These calculated values have been blurred a little, so none is exact

α-quartz SiO₂, C(Si)–Mg(Si) by approximate HSE06 (remark: the host may rearrange around C_Si–Mg_Si(+1); C_Si–Mg_Si can rearrange into a lower defect) -> charge-state transition level (1+/0) referenced to the VBM 1.14 eV
monoclinic HfO₂ [P2₁/c], Nb(Hf)–V(O) by approximate HSE06 -> charge-state transition level (1-/2-) referenced to the VBM 5.38 eV
wurtzite GaN, C(N)–Mg(Ga) by approximate HSE06 -> charge-state transition level (1-/2-) referenced to the VBM 2.4 eV
zinc-blende SiGe [F-43m], C on Si's site next to P on Ge's site, an ordered alloy by approximate HSE06 (remark: C_Si–P_Ge(0) can rearrange into a lower defect; C_Si–P_Ge(-1) can rearrange into a lower defect) -> charge-state transition level (0/1-) referenced to the VBM 1 eV
HfZrO₄ [Pc], La(Zr)–Ti(Hf), an ordered alloy by approximate HSE06 -> charge-state transition level (2-/3-) referenced to the VBM 5.64 eV
4H-SiC, Mg(Si)–Cᵢ by approximate HSE06 (remark: Mg_Si–C_i can rearrange into a lower defect) -> charge-state transition level (0/1-) referenced to the VBM 1.88 eV
monoclinic ZrO2 [P21/c], Ge on Zr's site next to Sr on Zr's site by approximate HSE06 (remark: the host may rearrange around Ge_Zr–Sr_Zr(0)) -> charge-state transition level (0/2-) referenced to the VBM 1.67 eV
wurtzite AlN [P63mc], Zr on Al's site next to a vacancy of Al by approximate HSE06 -> charge-state transition level (2+/1+) referenced to the VBM 0.19 eV
alpha-BeO, V(Be)–V(Be) by approximate HSE06 (remark: v_Be–v_Be(+1) can rearrange into a lower defect; the host may rearrange around v_Be–v_Be(+1); v_Be–v_Be can rearrange into a lower defect) -> charge-state transition level (1+/0) referenced to the VBM 1.25 eV
zircon (ZrSiO₄), N(O)–N(O) by approximate HSE06 -> charge-state transition level (1+/0) referenced to the VBM 2.44 eV
InGaZnO₄ [P2/m], Oᵢ, an ordered alloy by approximate HSE06 -> charge-state transition level (0/2-) referenced to the VBM 2.47 eV
β-Ga2O3 [C2/m], Li on Ga's site next to N on O's site by approximate HSE06 -> charge-state transition level (3+/2+) referenced to the VBM 1.67 eV
C [Fd-3m], P on C's site next to interstitial C by approximate HSE06 (remark: P_C–C_i(+1) is lower with its parts further apart; the host may rearrange around P_C–C_i(-1)) -> charge-state transition level (1+/1-) referenced to the VBM 1.93 eV
β-Si₃N₄, Al(Si)–Oᵢ by approximate HSE06 (remark: the host may rearrange around Al_Si–O_i(-3)) -> charge-state transition level (1-/3-) referenced to the VBM 3.16 eV
diamond cubic Si [Fd-3m], Sb on Si's site next to a vacancy of Si by approximate HSE06 -> charge-state transition level (0/1-) referenced to the VBM 0.84 eV